Estimated by a model fitted to DFT

GaP, vacancy-assisted diffusion of substitutional Hf on Ga sites, charge state -2 | estimated DFT (r2SCAN) | migration barrier 2.11 eV